# Predictions of a model fitted to DFT for possibly hypothetical materials (not simulated directly)

Calculations on Ti<sub>3</sub>Zn<sub>3</sub>Co<sub>3</sub>Te<sub>4</sub>Mo<sub>2</sub>Ru<sub>3</sub> [P-1] with ML-DFT (r2SCAN) yield a shear modulus G of 58 GPa. Calculations on the interchange of one Cr atom and one Cu atom in CuCr<sub>3</sub> [Pm-3n] (charge: 0) with ML-DFT (r2SCAN) yield a total energy change on exchanging the positions of two nearby atoms of 0.72 eV. Calculations on amorphous Mg57Nb25Hf18 oxide with ML-DFT (r2SCAN) (remark: a learned potential made the glass) yield an ε<sub>s</sub> of 16.5. Calculations on Fm-3m NiSi2(111) on Immm RbO(011) with ML-r2SCAN+rVV10 with HSE06 band edges (remark: this method failed a lab check) yield a Φ<sub>Bn</sub> of 2.67 eV.